Estimates, from a fitted model

Each compound, then its ML-estimated bandgap [eV]
Cs2 O3 Sn1 | 3.78
Sr3BiN0.98O0.02 (Pm-3m, no. 221) | 0.87
Si0.97Ge0.03 | 1.08
Ge0.97P0.03O2 | 4.90
Be3 Na2 S8 Sn2 | 2.80
Ba0.9Sr0.1Er2O4 | 5.08
Sr0.1Ba0.9ZrO3 | 4.93
Ag1 Ca1 La1 Se3 | 2.23
In0.4Al0.6CuS2 | 2.41
Bi1 Cl2 Cu1 O1 | 1.72
Rb0.05Li0.95Cu3TiSe4 | 1.86
Fe0.8742Sc0.0558Ni2.022Al0.048O3 | 2.83
Sn0.78Ge0.22Se | 0.91
Ca2Cu0.95Mn0.05O2Cl2 | 2.09
Cu1.92Ba0.98As0.18Si0.85Se3.2O0.8 | 2.23
Ga1.5Cu0.5Se2.1 | 1.67
Bi3 O5 Rb1 | 2.71
SrLi2GeS3.4Se0.6 (I-42m, no. 121) | 3.43
Cs0.9Rb0.1Er7S11 | 2.12
Ge1 O4 Si1 | 6.80
Li2 S3 Se1 Sn1 Zn1 (Pc, no. 7) | 2.61
P1 GaVOS3 | 1.84
Br6 In1 Li1 Rb2 | 3.60
Ba1 N2 O9 Zn3 | 4.04
LiNb0.2Ta0.8O3 | 4.17
Mg2Si0.15Ge0.85 | 0.70
Au1 Cs1 Se3 Sn1 | 1.83
Lu0.92Y0.08SnO3 | 3.43
GaP0.89Sb0.11 | 1.92
NaYTe2 | 2.29
Nb1 O7 Sn1 Y2 | 3.68
Li5GaSe3I2 | 3.41